Machine-learning estimates, not calculations

Ru(10-10)/AlF₃(11-20) interface | ML-estimated r2SCAN+rVV10 (remark: this method failed a lab check: work of separation) | work per unit area to separate the interface into two free surfaces 0.62 J m-2
KMgH₃(110)/ZnGeAs₂(110) interface | ML-estimated r2SCAN+rVV10 | work per unit area to separate the interface into two free surfaces 1.08 J m-2